Estimates, from a fitted model

Columns: ML-estimated bulk modulus [gigapascals]; ML-estimated thermal conductivity [W/(m K)]
Ag0.95Na0.05CdZn2F7, 82, 1.67
Ta2Al19.4B0.8, 98, 21.4
Si4Ag [Pnnm], 89, 7.3
Fe2Ca6SrSb4P2, 48.4, 1.36
TmP, 99, 9.8
Y4SiO8, 156, 3.07
Cr4AlNaO8 [F-43m], 189, 5.5
K3ScF6 [P21/c], 34.9, 2.04
DyIGe [I4_1md], 31.1, 7.3
Sr0.12Fe2Ni0.88O4, 184, 7.2
InRbO2, 97, 4.19
Yb2Al2ZnS7, 64, 1.76
Ba2Tl2Cu(SO)2, 45.6, 1.00
Co2S, 154, 4.15
Re3Sr5H31, 31.6, 2.01
Hf2N3, 241, 6.3
NiBaGe2O6, 86, 2.45
Co0.66Mo12.34, 267, 69
Pd5Zr3F22, 30.6, 2.45
VTbTe4, 37.2, 2.46
AlHO, 68, 13.2
Mn2Cd3O7, 175, 2.30
PdMnO2, 153, 36.9
Be2YbSb2, 59, 5.1
MoAlCa2O6, 176, 3.86
BiSrSeF3, 54, 0.93
YGa1.69Al0.31, 75, 17.2
In0.33Ga0.67P, 81, 16.4
TeNi6O8, 156, 5.3
BaNi3S6, 56, 2.19
Mg3CaB2I6O22, 42.2, 1.20
Zr0.1Hf0.9O2, 193, 4.99